Values estimated by a neural network for known or invented materials (not calculations).

## monoclinic HfSe₃(001)/tetragonal Ba₂OTe(001)
ML-r2SCAN+rVV10 with HSE06 band edges results
valence-band edge of the film above that of the substrate: -0.45 eV

## Cs₂H₃AsSeO₈ (No. 2)
ML-r2SCAN results
predicted energy gap: 4.84 eV

## Au in the Ta matrix (T = 800 K)
ML-r2SCAN results
free energy of solute segregation to grain boundaries: -0.52 eV

## Ag3Zn2F7 (I4/mmm)
ML-HSE06 results
electronic part of the relative permittivity (ε_el): 2.73

## Sc₂Si₂P (No. 194), neutral vacant silicon site, μ_Si at the Si-rich limit
ML-r2SCAN results
defect formation energy: 0.97 eV

## Al₂MgSiAs₄ (No. 121)
ML-HSEsol results
static dielectric constant ε_0: 10.3

## PuCu₂O₄ (No. 62)
ML-HSEsol results
electronic part of the relative permittivity (ε_el): 5.58

## RuMo₃ (No. 123)
ML-r2SCAN results
formation energy: 0.09 eV/atom

## β-(Al₀.₇₅Ga₀.₂₅)₂O₃/β-(Al₀.₇₅In₀.₂₅)₂O₃ interface on β-Al₀.₂₅Ga₁.₇₅O₃(001)
an ML model of a dielectric-dependent hybrid+SOC results
remark: this method failed a lab check
conduction-band edge of the second layer above that of the first layer: -0.49 eV

## Y₁₀Sr₂₄Te₁₁As₁₇ (No. 82)
ML-r2SCAN+rVV10 results
bare plasma frequency ω_pl: 1.04 eV

## PdH on Si(111), with segregated Hf
ML-r2SCAN results
interface energy: -1.08 J/m²

## NiFr₂F₅ (No. 123)
ML-r2SCAN+U results
average electron effective mass: 11.0 m₀